Bi4Al2Y3K3S15 (P-1, triclinic)
functional: ML-r2SCAN shifted to the HSE06 gap+SOC
onset of direct absorption at 10 per μm: 2.62 eV

calcium nitride fluoride (Ca2NF) (P-42_1c, tetragonal)
functional: ML-r2SCAN+rVV10 shifted to the HSE06 gap
onset of direct absorption at 10 per μm: 3.54 eV

TaRbCs2O4 (P2_1/m, monoclinic)
functional: ML-r2SCAN shifted to the HSE06 gap
onset of direct absorption at 10 per μm: 6.55 eV

Tl2TcI2Cl4 (I4/m)
functional: ML-r2SCAN+rVV10 shifted to the HSE06 gap
onset of direct absorption at 10 per μm: 2.54 eV

AlZn2AgTe4 (I-42m, tetragonal)
functional: ML-r2SCAN+rVV10 shifted to the HSE06 gap
onset of direct absorption at 10 per μm: 3.03 eV

Rb2Sb2S3 (C2/m, monoclinic)
functional: ML-r2SCAN+rVV10 shifted to the HSE06 gap
onset of direct absorption at 10 per μm: 2.49 eV

NpRh2K2Se6 (C2/m, monoclinic)
functional: ML-r2SCAN+rVV10 shifted to the HSE06 gap
onset of direct absorption at 10 per μm: 2.13 eV

NbHfYSiO8 (P2_1/c, monoclinic)
functional: ML-r2SCAN shifted to the HSE06 gap
onset of direct absorption at 10 per μm: 5.45 eV

C9H16N2O6 (Cc, monoclinic)
functional: ML-r2SCAN+rVV10 shifted to the HSE06 gap
onset of direct absorption at 10 per μm: 6.97 eV

AlBiSrO5 (C2/c, monoclinic)
functional: ML-r2SCAN shifted to the HSE06 gap
onset of direct absorption at 10 per μm: 3.78 eV

TiNaCs2OF5 (I4mm, tetragonal)
functional: ML-r2SCAN shifted to the HSE06 gap
onset of direct absorption at 10 per μm: 6.76 eV

ordered Cd0.25Zn0.75Se (P-4m2, tetragonal)
functional: ML-r2SCAN+rVV10 shifted to the HSE06 gap
onset of direct absorption at 10 per μm: 3.48 eV